Learned estimates of DFT results for materials that may not exist (not first-principles results).

formula & symmetry & functional & real part of the dielectric constant at a wavelength of 633 nm \\
\hline
ZrNiCuIn & #216 & ML-DFT (r2SCAN) & 4 \\
Y5NiS4 & #12 & ML-DFT (r2SCAN) & -2 \\
Mg4Ga & #12 & ML-DFT (r2SCAN) & -33 \\
HfPb5 & F-43m & ML-DFT (r2SCAN) & -14 \\
Sc4MoSnB8Sb & #156 & ML-DFT (r2SCAN) & 5 \\
VTaMnCu & #216 & ML-DFT (r2SCAN) & 3 \\
ScZnGe & #189 & ML-DFT (r2SCAN) & 10 \\
La6In3GaCu2Sn2 & P6/mmm & ML-DFT (r2SCAN) & 0 \\
SnIrAu2 & #99 & ML-DFT (r2SCAN) & -5 \\
Ca2TiCu3Ga4 & P-4m2 & ML-DFT (r2SCAN) & -9 \\
Nb5Mo2IrRh5W & #164 & ML-DFT (r2SCAN) & 3 \\
LaIr2P2 & #129 & ML-DFT (r2SCAN) & 7 \\
Be2IrSe4 & I4/mmm & ML-DFT (r2SCAN) & 5 \\
Mg6IrIn2 & #87 & ML-DFT (r2SCAN) & -16 \\
Y5In4Sc & #123 & ML-DFT (r2SCAN) & -2 \\
Ni4Pd4Pt & #8 & ML-DFT (r2SCAN) & -15 \\
Sr3Al7Fe4P4Rh & #51 & ML-DFT (r2SCAN) & 5 \\
YV2FeAl3Ge2 & Immm & ML-DFT (r2SCAN) & 8 \\
Tm2CdPb3 & #65 & ML-DFT (r2SCAN) & -9 \\
Ir2Pd4Al & Cmmm & ML-DFT (r2SCAN) & -14 \\
Ti3SbMo3S8 & #10 & ML-DFT (r2SCAN) & 6 \\
Li7Ce7Hf4Cu17BiP14 & #115 & ML-DFT (r2SCAN) & 8 \\
Ca5Co2Au & I4/mcm & ML-DFT (r2SCAN) & -5 \\
Ti4V2NiPd & #47 & ML-DFT (r2SCAN) & -3 \\
VMo5Ge2 & #115 & ML-DFT (r2SCAN) & 6 \\
DyLuCuIrPdAu & #99 & ML-DFT (r2SCAN) & -2 \\
Mg3Sc & I4/mmm & ML-DFT (r2SCAN) & -10 \\
YSc2Al & #123 & ML-DFT (r2SCAN) & -6 \\
In6SbSe2S3 & #12 & ML-r2SCAN+rVV10 & 7 \\
Sc4Nb2Cu6Ge3 & #65 & ML-DFT (r2SCAN) & 1 \\
ErCu2Si2 & C2/m & ML-DFT (r2SCAN) & 4 \\
TeCuAl6 & #123 & ML-DFT (r2SCAN) & -23 \\